| Formula | Symmetry | Case | Method | Remark | Result |
|---|---|---|---|---|---|
| WP$_4$O$_{12}$ | Im$\bar{3}$m, No. 229 | Nb atom occupying a W lattice site | ML-r2SCAN with HSE06 band edges | further charges may be stable | transition level above valence band (+1/0) 1.26 eV |
| Mo$_2$InS$_4$ (100) surface | P2/m, No. 10 | - | ML-RPBE | - | adsorption energy of N by RPBE 1.76 eV |
| GaAs$_2$ (110) surface | Pna2$_1$, No. 33 | - | ML-r2SCAN | - | ionization potential 5.13 eV |
| VIn$_3$O$_7$ | C222$_1$, No. 20 | - | ML-r2SCAN | - | electronic permittivity 6.18 |